Properties predicted by machine learning for materials that may not exist (not first-principles results)

Ta2RuRh (I4/mmm) / ML-r2SCAN / cohesive energy with spin-orbit coupling 7.0 eV/atom
BaAg2Bi2 (P4/nmm) / ML-r2SCAN+rVV10 / cohesive energy with spin-orbit coupling 3.0 eV/atom